Rough figures, taken from calculations and perturbed at random.

Method: approximate DFT-r2SCAN; property: lowest total energy found for defects 5.45 Å apart minus that of the nearest pair in the -1 charge state; structure: the Pt_Si–Bi_Si pair in c-Si (remark: Bi_Si–Pt_Si(-1) has rearranged away from the named sites); value: about 0.48 eV.
Entry for the Va_N–Ca_Ga pair in hexagonal GaN: approximate DFT-r2SCAN lowest total energy found for defects 3.23 Å apart minus that of the nearest pair in the +2 charge state = about 1.1 eV.
In this work, the lowest total energy found for defects 5.55 Å apart minus that of the nearest pair in the 0 charge state for the Sb_Si–Ga_Si pair in zincblende SiGe (ordered alloy) at the approximate DFT-r2SCAN level is 0.24 eV.
For the Sc_Hf–N_O pair in ferroelectric orthorhombic HfO2, we find the approximate DFT-r2SCAN lowest total energy found for defects 4.0 Å apart minus that of the nearest pair in the -2 charge state to be -0.17 eV.
Approximate DFT-r2SCAN | the Mg_Hf–Lu_Hf pair in monoclinic HfO2 | lowest total energy found for defects 4.54 Å apart minus that of the nearest pair in the -3 charge state | 0.01 eV
The predicted lowest total energy found for defects 4.54 Å apart minus that of the nearest pair in the +1 charge state for the P_N–C_Ga pair in wurtzite GaN (remark: C_Ga–P_N(+1) can rearrange into a lower defect; C_Ga–P_N can rearrange into a lower defect), using approximate DFT-r2SCAN, is 1.3 eV.
In the case of Ga on Si's site next to N on O's site in α-quartz SiO2 (P3221), the lowest total energy found for defects 3.62 Å apart minus that of the nearest pair in the -2 charge state from approximate DFT-r2SCAN is -0.91 eV.
Using approximate DFT-r2SCAN, we find that the lowest total energy found for defects 4.77 Å apart minus that of the nearest pair in the -2 charge state for C on S's site next to a vacancy of S in 2H-MoS2 (P63/mmc) is 0.8 eV.
If you need the lowest total energy found for defects 3.88 Å apart minus that of the nearest pair in the -1 charge state for the Ti_Zr–N_O pair in m-ZrO2, approximate DFT-r2SCAN gives 0.29 eV.
For a system consisting of S on N's site next to Zn on Ga's site in wurtzite GaN (P63mc), the approximate DFT-r2SCAN lowest total energy found for defects 3.73 Å apart minus that of the nearest pair in the 0 charge state is 0.37 eV.
The lowest total energy found for defects 4.61 Å apart minus that of the nearest pair in the 0 charge state obtained with approximate DFT-r2SCAN for the Va_O–C_O pair in baddeleyite-type HfO2 is about 1.2 eV.
